Estimated by a model fitted to DFT

When vanadium in an interstitial position paired with Mo substituting for Hf in monoclinic HfO2 [P21/c] is calculated with estimated HSE06 (remark: shallow levels aren't counted), the E(5+/4+) - E_VBM is 1.92 eV.